## MgNaBr$_3$ (#62), (0 0 1) surface
ML-r2SCAN meta-GGA results
surface energy: 0.21 J/m²